Formula  Space group  Method  Fermi velocity vF (rms) [×10⁵ m/s]
Ni3Sn2Ge3Sb2Pt10  P3m1  ML-DFT-r2SCAN  5.31
Ti2Ni2Ir2MnAl  P-4m2  ML-DFT-r2SCAN  3.08
Zr4AuC2S  P-6m2  ML-DFT-r2SCAN  3.51
NiCuGa  Amm2  ML-DFT-r2SCAN  6.90
HfBi2Co9  R-3m  ML-DFT-r2SCAN  2.37
La4Co2NiIr  Pm  ML-DFT-r2SCAN  2.56
MoMgZr2  Pmm2  ML-DFT-r2SCAN  3.50
Sc3Fe2Zn4  C2/m  ML-DFT-r2SCAN  2.71
La5Ge2Sb  I4/mcm  ML-DFT-r2SCAN  2.25
Ca2C  P4/mmm  ML-DFT-r2SCAN  4.04
NiAu5In4  C2/m  ML-DFT-r2SCAN  8.1
Cu3As2PPd18  I4/mmm  ML-DFT-r2SCAN  3.17
Mg4AlGe2RuPt8  Cmm2  ML-DFT-r2SCAN  4.80
Sc2GaSi  Amm2  ML-DFT-r2SCAN  3.98
Ti2CuAl3  R-3m  ML-DFT-r2SCAN  3.69
Ti3VN4  Cmmm  ML-DFT-r2SCAN  3.67
Ba2SiTeSe5  Cmc2_1  ML-r2SCAN+rVV10  8.7
La5AuSe4  Immm  ML-r2SCAN+rVV10  3.24
La4AuZn3  Pmm2  ML-DFT-r2SCAN  3.00
NbCoN  P-62m  ML-DFT-r2SCAN  2.32
Mg12Zr4Sc3Hg9  Cmmm  ML-DFT-r2SCAN  3.54
CaMg5Si2  Immm  ML-DFT-r2SCAN  4.88
Ti6Ga3Si3Au4  Cmcm  ML-DFT-r2SCAN  2.67
CaBi6PdPtRh  P1  ML-DFT-r2SCAN  4.71